compound	space group	functional	K0 [GPa]
Mg3Au2Ga4	C2/m	ML-r2SCAN meta-GGA	74
K6MnTe4	Pbam	ML-r2SCAN+rVV10	17.7
Ag3Ni	Pm-3m	ML-r2SCAN meta-GGA	120
Ca6Bi5RuO6	I4/mmm	ML-r2SCAN+rVV10	60
hexagonal Ta2Cr3Os	P63/mmc	ML-r2SCAN meta-GGA	274
monoclinic CsMoReO7	Cc	ML-r2SCAN+U+rVV10	31.0
rhombohedral Lu8Re16Si8C7N	R3m	ML-r2SCAN meta-GGA	229
orthorhombic Mn2Co3Ni3	Pmmm	ML-r2SCAN meta-GGA	182